Estimates, from a fitted model

# ML-estimated formation enthalpy [eV atom⁻¹]; ML-estimated thermal conductivity [W/(m K)]
CaRuO6 | -1.34 2.67
hafnium dinitride (HfN<sub>2</sub>) | -1.31 23.6
TiRb<sub>4</sub>O<sub>4</sub> (P-1, No. 2) | -2.26 0.95
YClS | -2.52 3.23
Zn3P2O6 | -2.11 2.77
Ga<sub>4</sub>C<sub>3</sub> | 0.16 10.3
AgO<sub>6</sub>Ru<sub>2</sub>Ta | -1.57 3.55
BiAsS<sub>4</sub>·H<sub>2</sub>S | -0.20 0.84
KBiSe<sub>1.94</sub>O<sub>0.06</sub> | -0.78 0.64
Ag0.928Na2.05K0.02LuCl6 | -2.01 0.61
Mn<sub>2.95</sub>Ti<sub>0.05</sub>N<sub>1.95</sub> | -0.44 14.4
antimony pentabromide (SbBr<sub>5</sub>) | -0.47 0.79
CeOBr | -3.29 2.46
IrCu<sub>2</sub>O<sub>4</sub> | -0.79 6.0
Zr<sub>2</sub>LaCs<sub>4</sub>OF<sub>13</sub> | -3.76 0.86
CoBrO | -0.91 5.8
In<sub>2</sub>V<sub>4</sub>Se<sub>5</sub>O<sub>24</sub> | -1.58 1.77
AlBrO | -2.54 5.6
Pt0.873Zn0.097S2 | -0.39 19.2
Cr<sub>3</sub>N | -0.36 9.0
Ir<sub>2</sub>CeO<sub>6</sub> | -1.75 10.3
CuPO<sub>5</sub>Li<sub>3</sub> | -2.28 3.53
RhTi<sub>2</sub> | -0.55 22.2
TmP<sub>12</sub>Os<sub>4</sub> | -0.62 6.2